Neural-network predictions for real and hypothetical materials (not first-principles results)

rhombohedral GeTe(112̄0) with a tetragonal Li₂CN₂(101) overlayer | ML-r2SCAN+rVV10 with HSE06 band edges | hole barrier from Li₂CN₂ into GeTe -1.54 eV
trigonal BaPdSeO₆ [No. 149], Seᵢ | ML-HSE06 hybrid DFT (remark: further charges may be stable) | (1+/0) donor level above the valence band 2.03 eV